Mg3Al3Cr8B in Cm, no. 8 | ML-r2SCAN | wavelength (dip in reflectance) 527 nm